Formula  Space group  Case  Method  Result
BiFeCrO6  #102  -  ML-DFT-r2SCAN  distance to the next conduction band of its spin 0.05 eV
Cs2SnICl3  #107  -  ML-DFT-HSE06  estimated least direct gap 2.01 eV
Y3Ni4S4  #71  -  ML-DFT-r2SCAN  volume 16.4 Å³ per atom
Y3TiZn2N5  #1  -  ML-DFT-r2SCAN  Young's modulus 213 GPa
BaCuAuAl2  P4/nmm  -  ML-DFT-r2SCAN  permittivity at 633 nm (ε2) 15.9
AuZrSb  #129  -  ML-r2SCAN+rVV10  highest plasma frequency 4.01 eV
Zn2(SeO3)F2  #62  at T = 300 K  ML-DFT-r2SCAN  four phonon percent of heat carrying phonons scattering 7.2
Co3Cd2S2  #166  neutral V_Co center, Co-rich chemical potentials  ML-DFT-r2SCAN  unrelaxed formation energy 0.63 eV